Estimated by a model fitted to DFT

Formula	Method	Remark	Separation work [J/m2]
Fm-3m Pb(111) on P4/nmm BaZrN2(001)	estimated r²SCAN+rVV10	this method failed a lab check: work of separation	0.73
Ca (100) covered by TbMg (100)	estimated r²SCAN+rVV10	-	1.64
LiB3O5 (100) covered by TiPtSn (110)	estimated r²SCAN+rVV10	-	1.04
Pm-3m LaPd3(110) on P-62m SrP(10-10)	estimated r²SCAN+rVV10	this method failed a lab check: work of separation	2.21